Estimated by a model fitted to DFT

* HfZrO4 (space group Pc), nearest-neighbor pair of interstitial Co and W replacing a Hf atom, an ordered alloy: ML-estimated HSE06 binding energy for W_Hf(-4) + Co_i(-1) → W_Hf–Co_i(-5) 0.79 eV
* c-BAs, 1NN complex of the Be interstitial with the P_B substitutional defect: surrogate HSE06 complex binding energy for total charge +2 0.14 eV
* InGaZnO4 (space group P2/m), substitutional Cd on the Zn site next to Y on the In sublattice, an ordered alloy: estimated HSE06 binding energy for Cd_Zn(+1) + Y_In(0) → Cd_Zn–Y_In(+1) 0.06 eV
* wurtzite AlN (space group P63mc), Re_Al substitutional defect paired with an extra Co atom between lattice sites at nearest-neighbour distance: ML-predicted HSE06 binding energy associated with Re_Al(-1) + Co_i(0) → Re_Al–Co_i(-1) 1.36 eV
* silicon, nearest-neighbor pair of Sn at a Si site and an Ag_Si substitution: estimated HSE06 binding energy (positive if they attract) (Ag_Si(-1) + Sn_Si(0) → Ag_Si–Sn_Si(-1)) 0.31 eV
* β-Si3N4, C_Si-Mg_Si complex: estimated HSE06 Fermi-level-dependent binding energy at mid-gap 0.62 eV
* hexagonal GaN, Mg-on-Ga substitution paired with one Zr atom in place of a host Ga atom at nearest-neighbour distance: ML-predicted HSE06 binding energy of the pair in charge state 0 0.54 eV
* 4H-SiC, first-neighbour pair formed by Si substituting for C and a single Cd atom replacing C: estimated HSE06 binding energy (positive if they attract) (Cd_C(-1) + Si_C(0) → Cd_C–Si_C(-1)) 0.31 eV
* o-HfO2 (space group Pca21), As_Hf-La_Hf pair: surrogate HSE06 binding energy for E_F pinned at the conduction band's bottom 0 eV
* α-Al2O3, substitutional Sn on the Al sublattice beside substitutional As on the Al sublattice: ML-estimated HSE06 energy released by the reaction As_Al(+2) + Sn_Al(+1) → As_Al–Sn_Al(+3) -0.87 eV
* monoclinic Ga2O3, nearest-neighbour configuration of an extra N atom between lattice sites and Si at a site normally held by Ga: ML-HSE06 binding energy (positive if they attract) (Si_Ga(+1) + N_i(-1) → Si_Ga–N_i(0)) 0.71 eV
* cubic Y2O3 (space group Ia-3), nearest-neighbor pair of interstitial potassium and interstitial hydrogen: surrogate HSE06 binding energy evaluated at mid-gap -0.17 eV
* zircon-type ZrSiO4, Cr_i interstitial beside Sn substituting for Zr: ML-predicted HSE06 Fermi-level-dependent binding energy at mid-gap 0.41 eV
* bulk hexagonal BN, Ti on the B sublattice directly beside the P-on-N substitution: ML-predicted HSE06 charge-conserving binding energy for P_N(0) + Ti_B(-1) → P_N–Ti_B(-1) 1.19 eV
* fluorite CeO2, one H atom in an interstitial position with a single Ce atom replacing O as its nearest neighbour: ML-estimated HSE06 defect-pair binding energy for Ce_O(+5) + H_i(+1) → Ce_O–H_i(+6) -0.24 eV
* monoclinic ZrO2, S substituting for O paired with Sr replacing a Zr atom: ML-estimated HSE06 binding energy (Fermi level at the conduction band's bottom) 0.39 eV
* diamond, substitutional Sn on the C sublattice next to substitutional Te on the C sublattice: ML-predicted HSE06 fixed-charge binding energy for Sn_C(0) + Te_C(+2) → Sn_C–Te_C(+2) -2.02 eV
* rock-salt MgO, Sc_Mg-H_i complex: estimated HSE06 stabilization energy of the pair in Sc_Mg(+1) + H_i(-1) → Sc_Mg–H_i(0) 1.13 eV
* rhombohedral LaAlO3, Hf substituting for La next to a Sn atom occupying an Al site: estimated HSE06 energy gain upon Hf_La(0) + Sn_Al(0) + e⁻ → Hf_La–Sn_Al(-1) 0.6 eV
* rutile SnO2, 1NN complex of Ta substituting for Sn with Li at a site normally held by Sn: estimated HSE06 binding energy of the complex formed via Li_Sn(0) + Ta_Sn(+1) → Li_Sn–Ta_Sn(+1) 0.74 eV
* zinc-blende GaAs (space group F-43m), As vacancy beside As replacing a Ga atom: ML-estimated HSE06 energy released by the reaction As_Ga(+1) + v_As(+1) → As_Ga–v_As(+2) 0.97 eV
* zinc-blende InP (space group F-43m), 1NN complex of F substituting for P with one Ga atom in place of a host P atom: surrogate HSE06 binding energy (attraction positive) for F_P(+2) + Ga_P(-1) → F_P–Ga_P(+1) 1.01 eV
* antiferrodistortive SrTiO3, nearest-neighbour configuration of Zn occupying one Sr site and Ge on the Sr sublattice: ML-estimated HSE06 energy lowering upon pairing, Ge_Sr(0) + Zn_Sr(0) → Ge_Sr–Zn_Sr(0) 0.25 eV
* GaSb-I, substitutional K on the Ga site and one Zr atom in place of a host Ga atom on neighbouring sites: ML-estimated HSE06 neutral-state association energy 0.82 eV